A machine-learned model estimated all of the following values to approximate the stated functional; they are not calculations or measurements. Some random noise has been added.

In estimated HSE06, the association energy (energy released on pairing, with all species neutral) associated with Sn substituting for Ca adjacent to the Bi-on-F substitution in CaF2 (Fm-3m) is about 5.1 eV.
The estimated HSE06 value of the pair dissociation energy (energy needed to split the neutral pair into isolated neutral defects) for an interstitial Cu atom next to the Co-on-W substitution in bulk 2H-WSe2 is 1.3 eV.
The estimated HSE06 pair dissociation energy (energy needed to split the neutral pair into isolated neutral defects) for Te substituting for Se next to an interstitial Ag atom in bulk 2H-WSe2 is 0.1 eV.
Modelling S at a site normally held by O immediately neighbouring Br at a site normally held by O in Al2O3 (R-3c) with estimated HSE06, one finds that the pair binding energy (energy of the isolated neutral defects minus that of the neutral pair) is about -0.1 eV.
When a single O interstitial in the first coordination shell of one Ag atom in an interstitial position in wurtzite GaN (remark: all defects neutral) is treated with estimated HSE06, the pair binding energy is 2.7 eV.
Question: For the first-neighbour pair formed by one P atom in place of a host Hf atom and a single Ta interstitial in HfZrO4, what is the complex binding energy (sum of the two neutral formation energies minus that of the neutral pair) in estimated HSE06? Answer: 3.72 eV.
The estimated HSE06 result for the pair binding energy of interstitial W in the first coordination shell of the O_i defect in β-Ga2O3 (remark: all defects neutral) is 4.80 eV.
Estimated HSE06 predicts the pair binding energy for Ge substituting for W and a vacancy on the S sublattice side by side in monolayer WS2 (remark: all defects neutral) to be 1.6 eV.
For the C-on-S substitution directly beside the Si-on-S substitution in monolayer WS2, we find the estimated HSE06 pair binding energy (neutral charge states, negative if unbound) to be 1.1 eV.
Entry for a defect pair in litharge-type SnO with an empty Sn lattice site next to a single Ba atom replacing Sn: estimated HSE06 pairing energy (isolated neutral defects minus neutral pair, positive if bound) = 0.1 eV.
We report the estimated HSE06 neutral complex binding energy for the Mn interstitial adjacent to the Hf_W substitutional defect in WS2 (P63/mmc) as 1.9 eV.
Density functional theory with estimated HSE06 puts the binding energy (drop in energy from two distant neutral defects to one neutral pair) for a single N atom replacing Se paired with a single Ta adatom at nearest-neighbour distance in monolayer MoSe2 at 1.5 eV.
Density functional theory with estimated HSE06 puts the binding energy (energy released when two neutral defects form a neutral pair) for one Cd atom in place of a host Ge atom paired with a vacant Ge site at nearest-neighbour distance in quartz-type GeO2 at 3.7 eV.
Question: For a single Ru atom replacing Sc as a nearest neighbour of an interstitial Au atom in bixbyite Sc2O3 (remark: all defects neutral), what is the pairwise binding energy in estimated HSE06? Answer: about 1.3 eV.
